Values estimated by a neural network for possibly hypothetical materials.

[ML-r²SCAN+rVV10] monolayer ZrNCl on ZrSiSe: Wad (unrelaxed) = 0.23 J m-2
[ML-r²SCAN+rVV10] Sn (100) bonded to GeO2 (110) (rutile structure) (remark: this method failed a lab check): interface separation energy = 0.95 J m-2
[ML-r²SCAN+rVV10] ThNaTe (P4/nmm): bulk modulus K = 43.2 GPa
[ML-DFT-HSE06] CsHf2O3N (Imm2), (152) surface, from the bulk band edges: ionization potential = 5.14 eV
[ML-DFT-HSE06] amorphous Si38Ta33La29 oxide (remark: a learned potential made the glass): estimated electronic band gap taking tail states into account = 5.24 eV
[ML-r²SCAN+rVV10] CaSb2Te4 (R-3m) (remark: without LO-TO splitting): highest-frequency Γ mode without LO–TO splitting = 207 1/cm
[ML-r²SCAN+U, with HSE06's ε∞] Ba2La4CdPtO10 (Cmmm): ε(0) = 32.0
[ML-r²SCAN+U] CuCrO4 (C2/c): estimated band-gap energy = 1.66 eV
[an ML model of a dielectric-dependent hybrid + spin-orbit coupling] La0.5Y0.5Sc0.25In0.75O3–SrSn0.25Ti0.75O3 heterointerface on SrZr0.5Ti0.5O3(001) (remark: this method failed a lab check): conduction band offset (SrSn0.25Ti0.75O3 relative to La0.5Y0.5Sc0.25In0.75O3) = -1.76 eV
[ML-DFT-r2SCAN] Ir2Pt(001) slab (I4/mmm): work function Φ = 5.54 eV
[ML-RPBE] Zn2O3(01-11) slab (P-3m1): RPBE adsorption energy of O = 2.65 eV
[ML-DFT-r2SCAN] Pd4AuBi (P4/mmm): formation energy = -0.16 eV per atom
[ML-r²SCAN+rVV10] Y (0001) bonded to Ca-terminated CaSnO3 (010) (orthorhombic perovskite type) (remark: this method failed a lab check): interface separation energy = 1.99 J m-2
[ML-DFT-r2SCAN] amorphous B63Si21Al16 oxide (remark: a learned potential made the glass): static dielectric constant ε0 = 3.89
[ML-r²SCAN+rVV10] double-layer AlNH3F3 (remark: this method failed a lab check): separation energy per unit area = 0.575 J m-2
[ML-DFT-r2SCAN] SrV on an amorphous HfO2 substrate, interfacial oxygen 7 nm⁻² (remark: a learned potential made the glass; this method failed a lab check): effective metal work function = 3.30 eV
[ML-r²SCAN+rVV10] Sr3GeO (100) (Pnma)/GeS2 (10-11) (P3221) stack, fit 2 (remark: this method failed a lab check): work of separation per unit area = 1.97 J m-2
[ML-r²SCAN with HSE06's shift] amorphous Sn9Te76Ge15 (remark: a learned potential made the glass; this method failed a lab check): estimated Tauc band gap = 0.41 eV
[ML-r²SCAN+rVV10 with HSE06 band edges] P-3m1 Co2AlSi2(11-20) on R-3 NaBiO3(0001) (remark: this method failed a lab check): electron barrier height = -0.63 eV
[ML-r²SCAN+rVV10] Cu3Au(111) on VC(001) (rock salt structure) (remark: this method failed a lab check): interface separation energy = 2.14 J m-2
[an ML model of the study of a defect (r²SCAN, against HSE06's band edges)] BiNbO4 (P-1), interstitial H (remark: further charges may be stable): ΔHf of the defect at EF = E_VBM + Eg/2 in its most favorable growth limit = 0.23 eV
[ML-r²SCAN+rVV10] C8H10FeO4 (P-1) (remark: without LO-TO splitting): highest-frequency Γ mode without LO–TO splitting = 3237 1/cm
[ML-DFT-r2SCAN] Ni3Al on an amorphous HfO2 substrate, interfacial oxygen 4.5 nm⁻² (remark: a learned potential made the glass): W_sep (unrelaxed) = 3.37 J m-2
[ML-DFT-r2SCAN] YNi2B2C (I4/mmm): ħω_p = 4.76 eV
[ML-r²SCAN+rVV10] Nb6C5 (021) (C2/m)/CaMgC2O6 (10-14) (R-3) stack (remark: this method failed a lab check): work of separation per unit area = 0.97 J m-2
[ML-r²SCAN+U] Cs3ZrCl6 (P21/c): estimated band-gap energy = 1.14 eV
[ML-DFT-r2SCAN] Mg2InSbTe2 (R3m): high-frequency dielectric constant ε∞ (r2SCAN) = 7.45
[ML-HSE06 + spin-orbit coupling] AlP/AlAs0.8125Sb0.1875 on GaAs(001) (remark: this method failed a lab check): conduction band offset (AlAs0.8125Sb0.1875 relative to AlP) = 0.40 eV
[ML-DFT-r2SCAN] CaGd4B4O13 (Cm): formation energy = -3.33 eV per atom
[ML-DFT-r2SCAN] Pt with P in solid solution (550 K): grain boundary segregation free energy = -1.45 eV
[ML-DFT-r2SCAN] GaAs (100) with an Au3Cu overlayer: areal energy density of the interface = 0.64 J m-2
[ML-r²SCAN+U] Na3Zn2AuO6 (Imm2): estimated band-gap energy = 1.54 eV